Estimates for ideal, clean interfaces

ML-r2SCAN+rVV10 predicts that bcc Nb (100)/CsCl-type TbZn (111) has a work of separation (WoS) of 3.1 J/m2. ML-r2SCAN+rVV10 gives Ce(001) on MoSi2(110) (molybdenum disilicide structure) (remark: this method has passed no lab check, and failed one on pairs that react) an interfacial cleavage energy of 2.9 J/m2. ML-r2SCAN+rVV10 gives Cmcm ZrGe2(010) on Pnma BaCO3(001) (remark: this method failed a lab check: work of separation) a work of separation (WoS) of 0.3 J/m2. ML-r2SCAN+rVV10 gives Ag(111) on LiYF4(112) (scheelite structure) (remark: this method failed a lab check: a work of adhesion's change between two substrates) an interfacial cleavage energy of 0.4 J/m2. ML-r2SCAN+rVV10 gives cubic HfO2 (110)/rhombohedral MgTiO3 (01-12) a work of separation (WoS) of 2.3 J/m2. ML-r2SCAN+rVV10 predicts that hexagonal GaN (10-10)/trigonal SrSb2O6 (11-20) has a work of separation (WoS) of 2.2 J/m2. ML-r2SCAN+rVV10 predicts that cubic CoSi2 (110)/orthorhombic CaTiO3 (100) (remark: this method failed a lab check: work of separation) has a work of separation (WoS) of 1.9 J/m2. ML-r2SCAN+rVV10 predicts that hexagonal Zr (10-11)/tetragonal KAgO (101) (remark: this method failed a lab check: work of separation) has a work of separation (WoS) of 2.2 J/m2. ML-r2SCAN+rVV10 predicts that Li (110) on Si-terminated W5Si3 (110) (W5Si3 type) (remark: this method has passed no lab check, and failed one on pairs that react) has an interfacial cleavage energy of 2.1 J/m2. ML-r2SCAN+rVV10 predicts that tetragonal Hf2Si (001)/fcc Pt (100) has a work of separation (WoS) of 6.9 J/m2. ML-r2SCAN+rVV10 gives rhombohedral Y2C (10-14)/body-centered tetragonal In (110) a work of separation (WoS) of 1.8 J/m2. ML-r2SCAN+rVV10 predicts that tetragonal MnO2 (100)/rock-salt LiI (100) has a work of separation (WoS) of 0.6 J/m2. ML-r2SCAN+rVV10 gives antiperovskite Na3OCl (100)/cubic ScAuSn (110) a work of separation (WoS) of 1.6 J/m2. ML-r2SCAN+rVV10 predicts that tetragonal MnAl (201)/orthorhombic YSi (010) has a work of separation (WoS) of 2.2 J/m2. ML-r2SCAN+rVV10 predicts that orthorhombic ZrPtGe (001)/orthorhombic BaZnOS (001) (remark: this method failed a lab check: work of separation) has a work of separation (WoS) of 1.2 J/m2. ML-r2SCAN+rVV10 gives cubic LuMg (100)/orthorhombic Ag3Sn (001) a work of separation (WoS) of 2.6 J/m2.